Estimates, from a fitted model

Columns: ML-estimated optical dielectric constant; ML-estimated thermal conductivity λ [W/(cm K)]; ML-estimated Debye temperature [K]
CI₃, 5.2, 0.0143, 110
CsK₄Te₂Cl₁₃, 3.31, 0.0053, 170
Fe₂Rb₃S₆Te₃Y₃, 6.0, 0.0134, 220
Er₂CuO₄ (erbium copper oxide), 5.7, 0.062, 370
MnBi₀.₁₁Sb₁.₈₉Te₄, 30.2, 0.0113, 160
In₀.₁₈Ga₀.₈₂P (indium gallium phosphide), 9.1, 0.198, 410
Ag2Bi2Pb3O10, 6.5, 0.0131, 230
CaGaAlS4, 4.82, 0.0174, 330
BaBi₀.₁Sb₁.₉Te₄, 20.7, 0.0062, 160
Zn3Bi2Se3O12, 3.90, 0.0108, 270
Sr2Mg2Fe12O22, 4.83, 0.0484, 500
Cs₃Al₀.₉₅Ga₀.₀₅As₂ (cesium aluminum gallium arsenide), 5.5, 0.0059, 120
ordered Cs₀.₅Na₀.₅Br, 2.62, 0.0072, 150
Zn₀.₇Ni₂.₃O₄ (zinc nickel oxide), 7.0, 0.057, 450
SrBiGaO₄ (strontium bismuth gallium oxide), 3.99, 0.0159, 310
NI (I4/mmm), 6.1, 0.0276, 120
CaYGaO₄ (calcium yttrium gallium oxide) (I4/mmm, no. 139), 3.57, 0.0442, 510
Sr₂C (strontium carbide), 8.1, 0.0331, 220
YbTeO₃, 4.22, 0.0261, 320
RbTb₁₅S₂₄ (rubidium terbium sulfide), 6.6, 0.0145, 280
Ir₀.₆₁₆₄V₀.₀₅₃₆S₂ (iridium vanadium sulfide), 11.5, 0.079, 330
Fe₂CaSb₂O₇ (R32, no. 155), 4.58, 0.0242, 420
Sc₂S₄Fe₀.₉Cu₀.₁, 6.6, 0.0303, 360
MgAs2Ge, 9.7, 0.084, 300
CdSc₂O₄ (cadmium scandium oxide) (Fd3̄m, no. 227), 3.88, 0.073, 490
PF3, 1.89, 0.0172, 160
Ni₀.₂₅Ca₀.₇₅F₂ (nickel calcium fluoride), 2.10, 0.0320, 490
MgEu₀.₀₃Cd₀.₉₇Te₂ (magnesium europium cadmium telluride), 5.9, 0.0216, 170
Al₀.₆₄In₀.₀₃₂₅Rh₀.₀₉₇₅Ga₀.₂₃N, 4.82, 0.110, 700
BiB₃O₅.₆₄Ni₀.₃₆, 3.32, 0.0263, 390
Ge₂Sb₂Te₄S, 32.2, 0.00497, 190